Machine-learning estimates, not calculations

Ni(111)/Ti$_5$Si$_3$(10$\bar{1}$0) (Mn5Si3 structure) interface by ML-predicted r2SCAN+rVV10 (remark: this method has passed no lab check, and failed one on pairs that react) -> ideal work of separation 4.64 J/m^2
Mo$_3$Si(100) (Pm$\bar{3}$n) on top of Sr$_2$SnS$_4$(010) (Ama2) by ML-predicted r2SCAN+rVV10 (remark: this method failed a lab check: work of separation) -> ideal work of separation 1.67 J/m^2